# Approximate values from a learned model for materials that may not exist

Ta3Au2Mo in P4132, Ta and Au on each other's sites, charge: 0 by ML-r2SCAN → close anti-site pair energy 0.6 eV
SrZn15S16 in Pmn21, neutral S vacancy, μ_S at the S-rich limit by ML-HSE06 → defect formation enthalpy ΔHf 3.7 eV
Co(0001) bonded to AlPO4(10−12) (berlinite type) by ML-r²SCAN+rVV10 (remark: this method failed a lab check) → W_sep 0.8 J/m^2
C5H6AgNO3 in Pna21 by ML-HSE06, on the structure from r²SCAN → HSE06 electronic dielectric constant 2.8
melt-quenched amorphous Mg0.36Al0.35Y0.17Si0.12Ox by ML-r²SCAN+rVV10 (remark: a learned potential made the glass) → tensile modulus 119 GPa
LaIr5Si2 in Immm by ML-r2SCAN → E_f -0.8 eV/atom
La2FeAlO6 in R-3 by ML-r²SCAN+U and HSE06 → optical dielectric constant 4.7
Ta4Au2CN in P-3m1 by ML-r2SCAN → orientation-averaged linear expansion coefficient α(300 K) 7 10⁻⁶/K
As(OH)F in R3m, (11-20) surface by ML-r²SCAN+rVV10 → valence band maximum below the vacuum level 6.8 eV
Sn(100) bonded to Li3PO4(110) (lithiophosphate type) by ML-r²SCAN+rVV10 (remark: this method failed a lab check) → W_sep 0.3 J/m^2
amorphous Zr63Mg34Fe3 oxynitride with 36% N by ML-r²SCAN+rVV10 (remark: a learned potential made the glass) → mass density (ρ) 4.8 g/cm3
amorphous Ge24As50Se26 by ML-r²SCAN+D3 (remark: a learned potential made the glass) → formation energy 0.0 eV/atom
Li17MnN6 in Pmm2 by ML-r2SCAN → E_f -0.5 eV/atom
(20-23)-oriented Re3Ir surface in P63/mmc by ML-r2SCAN → WF 4.8 eV
F-43m YPtSb(100) on Pn-3m Cu2O(111) by ML-r²SCAN+rVV10 with HSE06 band edges → valence band offset of the film with respect to the substrate 1.5 eV
Ni2AuZn4 in I4/mmm by ML-r2SCAN → Drude plasma energy ħΩ_p 5.8 eV